# Values estimated by a neural network for possibly hypothetical materials

We ran ML-r2SCAN+rVV10 with HSE06 band edges on hexagonal V2AlC(0001)/hexagonal Si3N4(10-10) (remark: this method failed a lab check) and found that its electron barrier is 3.13 eV.
We ran ML-r2SCAN+rVV10 with HSE06 band edges on orthorhombic PtSi(101)/trigonal MgBr2(0001) (remark: this method failed a lab check) and found that its electron barrier is 2.04 eV.
We ran ML-r2SCAN+rVV10 with HSE06 band edges on orthorhombic Ni2Ge(100)/trigonal SiO2(10-10) (remark: this method failed a lab check) and found that its electron barrier is 4.09 eV.
We ran ML-r2SCAN+rVV10 with HSE06 band edges on WC-type MoP(10-10)/CaFe2O4-type SrIn2O4(001) (remark: this method failed a lab check) and found that its electron barrier is 0.19 eV.